Rough figures, taken from calculations and perturbed at random.

Based on approximate r2SCAN, the minimum energy found with respect to the nearest pair for charge -2 and defect–defect distance 3.23 Å for a carbon atom occupying a nitrogen lattice site adjacent to a calcium atom occupying a gallium lattice site in gallium nitride is estimated at about -1.35 eV.
If approximate r2SCAN is used for Ca on Ga's site next to P on N's site in wurtzite GaN (P63mc) (remark: Ca_Ga–P_N can rearrange into a lower defect), the resulting minimum energy found with respect to the nearest pair for charge -1 and defect–defect distance 3.23 Å is -0.95 eV.
The approximate r2SCAN value of the minimum energy found with respect to the nearest pair for charge -1 and defect–defect distance 5.67 Å for a copper atom occupying a gallium lattice site adjacent to a silicon atom occupying a gallium lattice site in gallium arsenide is 0.2 eV.
With exchange and correlation described by approximate r2SCAN, the minimum energy found with respect to the nearest pair for charge 0 and defect–defect distance 4.4 Å for Al on Si's site next to P on C's site in 4H-SiC (P63mc) is 0.18 eV.
Note on a fluorine atom occupying an oxygen lattice site adjacent to a gallium atom occupying a magnesium lattice site in magnesium oxide: minimum energy found with respect to the nearest pair for charge +2 and defect–defect distance 4.7 Å with approximate r2SCAN is about -0.2 eV.
In this work, the minimum energy found with respect to the nearest pair for charge +2 and defect–defect distance 5.91 Å for a tin atom occupying an indium lattice site adjacent to a tin atom occupying an indium lattice site in indium phosphide at the approximate r2SCAN level is about -0.1 eV.
